Surrogate-model predictions

estimated r²SCAN+rVV10 gives F-43m SiC(110) on Pmna PdP2O6(010) an ideal work of separation of 1.59 J/m2.
estimated r²SCAN+rVV10 gives P21/c GeS2(001) on Ibam Ba2ZnSb2(110) an ideal work of separation of 0.52 J/m2.
estimated r²SCAN+rVV10 gives monoclinic As2Te3 (201)/orthorhombic K2PtS2 (011) an ideal work of separation of 0.27 J/m2.
estimated r²SCAN+rVV10 gives tetragonal InGaP2 (100) [zincblende (110)]/cubic MgAl2O4 (110) an ideal work of separation of 1.15 J/m2.
estimated r²SCAN+rVV10 gives the interface between Rh (111) and Ti2N (111) (anti-rutile type) (remark: this method has passed no lab check, and failed one on pairs that react) an ideal work of separation of 4.47 J/m2.
estimated r²SCAN+rVV10 gives orthorhombic YSi (001)/bcc Na (100) an ideal work of separation of 0.75 J/m2.
estimated r²SCAN+rVV10 gives rhombohedral Sb (0001)/rock-salt HgPo (110) an ideal work of separation of 0.51 J/m2.
estimated r²SCAN+rVV10 predicts that I4/mmm Hf3Te2(001) on Pm-3m ScPt3(100) has an ideal work of separation of 1.42 J/m2.
estimated r²SCAN+rVV10 predicts that cubic Pd3Sn (100)/cubic AlSb (100) (remark: this method failed a lab check: work of separation) has an ideal work of separation of 2.8 J/m2.
estimated r²SCAN+rVV10 gives tetragonal TiAl3 (112)/cubic Laves phase HfMo2 (110) an ideal work of separation of 3.91 J/m2.
estimated r²SCAN+rVV10 gives cubic Rb2SnCl6 (111)/trigonal CaI2 (0001) an ideal work of separation of 0.18 J/m2.
estimated r²SCAN+rVV10 predicts that cubic CoSi2 (111)/orthorhombic SrZnO2 (101) (remark: this method failed a lab check: work of separation) has an ideal work of separation of 1.29 J/m2.